Estimated by a model fitted to DFT

crystal  theory  remark  work of separation [J/m²]
orthorhombic La$_3$TaO$_7$(110)/rhombohedral yttrium oxyfluoride (0001)  ML-r²SCAN+rVV10  -  0.8
tetragonal titanium trialuminide (101)/tetragonal zirconia(101)  ML-r²SCAN+rVV10  this method failed a lab check: work of separation  1.6
Fm-3m Na2O(110) on P-3m1 Mg3Sb2(0001)  ML-r²SCAN+rVV10  -  1.6
rhombohedral praseodymium aluminate (10$\bar{1}$4)/chalcopyrite CuBS$_2$(101)  ML-r²SCAN+rVV10  -  0.8
I41md TaAs(103) on Pnma NiGe(001)  ML-r²SCAN+rVV10  -  2.2
tetragonal iron platinum (001)/tetragonal Pd$_4$Se(100)  ML-r²SCAN+rVV10  -  4.2
cubic beryllium selenide (111)A/α-GaGeTe(0001)  ML-r²SCAN+rVV10  -  0.3
tetragonal chromium dioxide (100)/cubic sodium chloride (100)  ML-r²SCAN+rVV10  this method failed a lab check: work of separation  0.5
monoclinic Co$_2$Al$_9$(001)/cubic gallium phosphide (100)  ML-r²SCAN+rVV10  this method failed a lab check: work of separation  2
I4/mmm XeF2(101) on I4/mmm BaO2(001)  ML-r²SCAN+rVV10  -  0.4
orthorhombic Nb$_2$B$_3$(111)/cubic ruthenium aluminide (110)  ML-r²SCAN+rVV10  -  4.1
cubic rubidium telluride (110)/tetragonal bismuth oxyselenide (103)  ML-r²SCAN+rVV10  -  0.5